Rough figures, taken from calculations and perturbed at random

* Ti in P63/mmc, migration of interstitial nitrogen, hcp: approximate r2SCAN activation energy for migration (in all three dimensions) 2.15 eV
* zinc-blende GaAs in F-43m, single Be atom replacing Ga adjacent to Ga at a site normally held by As: approximate HSE06 stabilization energy of the pair in Be_Ga(-1) + Ga_As(0) → Be_Ga–Ga_As(-1) 0.09 eV
* zircon-type HfSiO4, B occupying one Si site as a nearest neighbour of Ti occupying one Hf site: approximate HSE06 (-1/-2) level measured from the valence band maximum 5.13 eV
* Hf0.5Zr0.5O2 in hafnia's polar orthorhombic form, with Hf and Zr in alternate (001) planes, La on the Zr site next to a W_Hf substitution: approximate HSE06 (remark: some electrons of La_Zr–W_Hf(-4) may be the host's own; some electrons of W_Hf(-3) may be the host's own) binding energy (positive if they attract) (La_Zr(-1) + W_Hf(-3) → La_Zr–W_Hf(-4)) -0.04 eV
* quartz-type GeO2, empty Ge lattice site next to an extra H atom between lattice sites: approximate HSE06 (remark: v_Ge–H_i(+1) can rearrange into a lower defect; v_Ge–H_i can rearrange into a lower defect; v_Ge can rearrange into a lower defect) fixed-charge binding energy for v_Ge(0) + H_i(+1) → v_Ge–H_i(+1) 1.61 eV
* wurtzite AlN, substitutional B on the Al site in the first coordination shell of the Ga_Al substitutional defect: approximate HSE06 +1/0 thermodynamic level below the CBM 4.95 eV
* MoS2 in P63/mmc, aluminum migration by the interstitial mechanism, bulk 2H, charge +1: approximate r2SCAN migration enthalpy (within the (0 0 1) plane) 1.93 eV
* alpha-quartz SiO2, N_O substitutional defect adjacent to the H interstitial: approximate HSE06 (remark: N_O–H_i(-2) is lower with its parts further apart) transition level above valence band (0/-2) 7.74 eV
* monoclinic HfO2, substitutional Y on the Hf site immediately neighbouring an empty O lattice site: approximate HSE06 binding energy (attraction positive) for Y_Hf(-1) + v_O(0) → Y_Hf–v_O(-1) -0.37 eV
* litharge-type SnO, nearest-neighbor pair of a Sn vacancy and a vacancy on the Sn site: approximate HSE06 (remark: the host may rearrange around v_Sn–v_Sn(-2); v_Sn–v_Sn(-4) may not be converged) -2/-4 level, VBM-referenced 0.73 eV
* germanium, nearest-neighbor pair of a S atom occupying a Ge site and substitutional Ga on the Ge sublattice: approximate HSE06 fixed-charge binding energy for Ga_Ge(-1) + S_Ge(0) → Ga_Ge–S_Ge(-1) 0.44 eV
* wurtzite GaN, B on Ga's site next to C on N's site: approximate HSE06 (remark: B_Ga–C_N(+3) has rearranged away from the named sites; the host may rearrange around C_N(+3)) binding energy (attraction positive) for B_Ga(0) + C_N(+3) → B_Ga–C_N(+3) 2.88 eV
* rhombohedral LaAlO3, nearest-neighbour configuration of the Mg-on-Al substitution and a vacant O site: approximate HSE06 binding energy (positive if they attract) (Mg_Al(-1) + v_O(0) → Mg_Al–v_O(-1)) 0.09 eV
* monoclinic ZrO2 in P21/c, Si_Zr substitution paired with an O atom at an interstitial site: approximate HSE06 binding energy at E_F = mid-gap 0.88 eV
* β-Ga2O3, In_Ga-H_i pair: approximate HSE06 neutral complex dissociation energy 0.37 eV
* c-BN, Be-on-B substitution and the Si-on-B substitution side by side: approximate HSE06 binding energy in the neutral charge state 6.77 eV
* alpha-Al2O3 in R-3c, complex of a C atom occupying an O site and Hf in place of one Al atom: approximate HSE06 binding energy of the +2 complex -0.13 eV
* 2H-WSe2, O on Se's site next to Re on W's site: approximate HSE06 (remark: the donor level of Re_W is probably too deep) binding energy, neutral complex from neutral partners 0.18 eV
* bixbyite Y2O3, +4 state of Si_i: approximate HSE06 rate-limiting migration barrier (in all three dimensions) 3.12 eV
* 3C-SiC, boron replacing a silicon atom: approximate HSE06 transition level above valence band (0/-1) 0.45 eV
* fluorite CaF2, vacancy of F next to interstitial H: approximate HSE06 binding energy (positive if they attract) (v_F(+1) + H_i(+1) → v_F–H_i(+2)) -0.29 eV
* silicon, single Bi atom replacing Si as a nearest neighbour of the B-on-Si substitution: approximate HSE06 energy lowering upon pairing, B_Si(-1) + Bi_Si(+1) → B_Si–Bi_Si(0) 0.53 eV
* hexagonal La2O3, Y on La's site next to interstitial O: approximate HSE06 binding energy (positive if they attract) (Y_La(0) + O_i(0) → Y_La–O_i(0)) -0.11 eV
* zinc-blende InP, C replacing a P atom beside C at a P site: approximate HSE06 binding energy with the Fermi level at the conduction band's bottom -0.51 eV